A fitted model's guesses for real and hypothetical materials.

crystal; space group; theory; predicted band gap [eV]
ZnFe3Sc8O16; P-4m2; ML-hybrid DFT (HSE06); 3.0
Cs3TlHf2O6; Ama2; ML-DD-r2SCANH with spin-orbit coupling; 5.3